Surrogate-model predictions

crystal	system	method	binding energy ((Ag_Hf-Na_Hf)′ formed from Ag_Hf^× + Na_Hf′, positive = bound) [eV]
m-HfO2	Na_Hf-Ag_Hf complex	ML-estimated HSE06	1.12